Output of a DFT surrogate for materials that may not exist

[ML-DFT-r2SCAN] Ru3W electrode on a-Al2O3 (remark: a learned potential made the glass; this method failed a lab check): effective work function (EWF) = 4.43 eV
[ML-DFT-r2SCAN] Au3Ag2Cu (space group #123): estimated band-gap energy = 0.00 eV
[ML-DFT-r2SCAN] Y3Pt4Ge4 (space group Immm), neutral Pt vacancy, Pt-rich: ΔE_f = 1.65 eV
[ML-DFT-HSE06] AgSiAsO5 (space group Ima2), Ag on As's site (remark: further charges may be stable): acceptor level (0/−) above E_v = 0.78 eV
[ML-DFT-r2SCAN] Ru2B3 on ZnTe(110): γ_int = 1.33 J/m2
[ML-DFT-HSE06] Cu2CaO4 (space group #88), substitutional Cl impurity at the O site (remark: further charges may be stable): donor level (+/0) above E_v = 1.60 eV
[ML-DFT-HSE06] Cr6Se2S7 (space group Pca21): estimated band-gap energy = 0.98 eV
[ML-r2SCAN with HSE06 band edges] Al7GaO12 (space group #148), substitutional N impurity at the O site, growth conditions giving the lowest defect formation energy (remark: further charges may be stable): formation energy (E_F = E_g/2) = 2.46 eV
[ML-DFT-r2SCAN] ScZn12 in contact with Si(110): γ_int = 0.87 J/m2
[ML-r2SCAN+rVV10 with HSE06 band edges] 1L-ZrS3 contacted by Pb(111) (remark: this method failed a lab check): n-type SBH = 0.06 eV
[ML-r2SCAN+rVV10] melt-quenched amorphous La0.58Ba0.22Al0.2O0.58N0.54 (remark: a learned potential made the glass): formation energy relative to the pure elements = -2.34 eV atom⁻¹
[ML-DFT-r2SCAN] Co in contact with GaAs(001): γ_int = 2.02 J/m2
[ML-DFT-r2SCAN] LiKN2H4S2O6 (space group #4): r2SCAN-calculated ε_inf = 2.25
[ML-DFT-r2SCAN] amorphous SiO2/HfO2 with an oxide layer of 50% Al and 50% Mg (remark: a learned potential made the glass; this method failed a lab check; the HfO2 is largely crystalline): threshold voltage shift = -0.129 V
[ML-r2SCAN+rVV10] melt-quenched amorphous C57H12Si31 (2.448 g/cc) (remark: a learned potential made the glass): formation energy relative to the pure elements = 0.35 eV atom⁻¹
[ML-r2SCAN with HSE06 band edges] TiBaO3 (space group #87), Ba monovacancy, growth conditions giving the lowest defect formation energy (remark: further charges may be stable): formation energy (E_F = E_g/2) = 1.38 eV
[ML-r2SCAN+rVV10] melt-quenched amorphous Sn3Ge25As72 (at.%) (remark: a learned potential made the glass): Young modulus = 39.9 GPa
[an ML model of a dielectric-dependent hybrid with spin–orbit coupling] PbHf0.75Ge0.25O3/CaHf0.75Sn0.25O3 on SrZrO3(001) (remark: this method failed a lab check): valence band offset ΔE_v (positive if lower in CaHf0.75Sn0.25O3) = 1.17 eV
[ML-DFT-HSE06] In2ScRbTe2S2 (space group #2): estimated band-gap energy = 1.77 eV
[ML-DFT-r2SCAN] Ti2Pd in contact with AlGaSb2(110): γ_int = 0.41 J/m2
[ML-DFT-r2SCAN] FeRu on amorphous ZrO2 (remark: a learned potential made the glass): rigid work of separation = 2.12 J/m2
[ML-r2SCAN+D3] melt-quenched amorphous Ge21Te22S57 (at.%) (remark: a learned potential made the glass): estimated band gap E_g excluding band-tail states = 1.73 eV
[ML-HSE06 with spin–orbit coupling] CdSe/Zn0.0625Mg0.9375S0.4375Te0.5625 interface on a (001) Zn0.125Cd0.875Se substrate (remark: this method failed a lab check): conduction band offset ΔE_c (positive if lower in CdSe) = 1.47 eV
[ML-DFT-r2SCAN] CsBr(BrH) (space group Pnma), (011) surface: ionization potential = 6.41 eV